Estimated by a model fitted to DFT

When a film of CuAu(001) on Nb(100) is calculated with ML-r2SCAN+rVV10, the W_sep is 4.02 J/m^2.
When Fm-3m VN(100) on Fm-3m Al(111) is calculated with ML-r2SCAN+rVV10, the W_sep is 1.24 J/m^2.
When a film of PtSe2(0001) on Nb5Te4(110) is calculated with ML-r2SCAN+rVV10, the W_sep is 0.43 J/m^2.
We ran ML-r2SCAN+rVV10 on P4/mbm V3B2(100) on Pm-3m BaSnO3(100) (remark: this method failed a lab check: work of separation) and found that its W_sep is 3.45 J/m^2.
When a film of Cu2GeTe3(101) on NbGa3(101) is calculated with ML-r2SCAN+rVV10, the W_sep is 1.64 J/m^2.
When a film of HoAuSn(110) on SnO2(110) is calculated with ML-r2SCAN+rVV10, the W_sep is 2.29 J/m^2.
When a film of ScSi(010) on monoclinic Ga2O3(100) is calculated with ML-r2SCAN+rVV10 (remark: this method failed a lab check: work of separation), the W_sep is 1.25 J/m^2.
When Pm-3m ScPt(110) on Fm-3m Pt(111) is calculated with ML-r2SCAN+rVV10, the W_sep is 4.19 J/m^2.
When a film of K3P(0001) on Xe(111) is calculated with ML-r2SCAN+rVV10, the W_sep is 0.15 J/m^2.
When a film of NbSe3(10-1) on CsS(101) is calculated with ML-r2SCAN+rVV10 (remark: this method failed a lab check: work of separation), the W_sep is 0.25 J/m^2.
When a film of Ti2C(100) on hexagonal NbN(10-10) is calculated with ML-r2SCAN+rVV10, the W_sep is 2.73 J/m^2.
We ran ML-r2SCAN+rVV10 on Fm-3m NdTe(100) on Pm-3m FeCo(110) and found that its W_sep is 2.14 J/m^2.